{"compound": "Ir3Ba gate on a-SiO2", "method": "ML-r2SCAN", "remark": "a learned potential made the glass; this method failed a lab check", "WF_eff [eV]": 3.03}
{"compound": "Mg3Pd gate on a-HfO2, interfacial oxygen 7 nm⁻²", "method": "ML-r2SCAN", "remark": "a learned potential made the glass; this method failed a lab check", "WF_eff [eV]": 3.62}